Learned estimates of DFT results for materials that may not exist.

[ML-r2SCAN meta-GGA] rhombohedral Fe6Mn2Rh3Te16(10-11) (R-3, rhombohedral): surface energy per unit area = 0.4 J/m^2
[ML-HSE06 hybrid DFT] non-crystalline Sn20Si17As5Se22S36 (at.%) (remark: a learned potential made the glass): estimated bandgap without tail states = 2.5 eV
[ML-r2SCAN meta-GGA] monoclinic Ag6Ce3Cs4F30Pb2 (Pc, monoclinic): formation energy per atom = -2.7 eV atom⁻¹
[ML-r2SCAN meta-GGA] bcc Cr, dilute Ru dopant: E_sol relative to the pure solute element = 0.4 eV
[ML-r2SCAN+D3] amorphous As45Ge12Te30Se13 (remark: a learned potential made the glass): formation energy per atom (ΔEf) = 0.1 eV atom⁻¹
[ML-HSE06 with spin–orbit coupling] Sn0.09375Ge0.90625/Ge0.40625Si0.59375 heterostructure, coherently strained to (110)-oriented Si (remark: this method failed a lab check): conduction band lineup (Si0.59375Ge0.40625 measured from Ge0.90625Sn0.09375) = 0.2 eV
[ML-r2SCAN+rVV10 with HSE06 band edges] ScPdSb(110) on SnO2(100): valence band lineup (ScPdSb measured from SnO2) = 3.6 eV
[ML-r2SCAN+rVV10 with HSE06 band edges] Be(0001)/Sc2Si2O7(110) interface (remark: this method failed a lab check): Schottky barrier height for electrons = 1.7 eV